Estimates, from a fitted model

Each compound, then its ML-estimated enthalpy of formation [eV/atom]
Y$_{5}$Sn$_{4}$: -0.8
CrSeI: -0.65
arsenic trifluoride: -2.2
Sm$_{2}$CN$_{3}$Cl: -1.5
HfPt$_{2}$: -1.1
Mg$_{2}$P: -0.59
Cs2PdS3I6Cl12: -0.63
Y$_{2}$Te$_{5}$O$_{13}$: -1.9
Y$_{2}$S$_{17}$: -0.65
Y$_{3}$Cl$_{8}$: -2.6
V$_{3}$Cd: 0.07
Ti3Ni4Sn2Pd2: -0.54
SrCs$_{2}$: 0.00
MgPt: -0.8
Nd$_{3}$Sc$_{3}$Pd$_{2}$Se$_{4}$O$_{21}$: -2.3
Ce$_{2}$BeN$_{3}$ (Immm, No. 71): -1.6
silicon sesquioxide: -2.7
CaGa$_{12}$O$_{19}$ (P6$_{3}$/mmc, No. 194): -2.3
IrGe$_{3}$: -0.11
Ni$_{2}$FeAl: -0.34
EuRu$_{2}$ (P6$_{3}$/mmc, No. 194): -0.13
K$_{2}$BaNb$_{6}$F$_{18}$: -3.1
C2Te: 0.56
KBr$_{0.3}$Cl$_{0.7}$: -2.2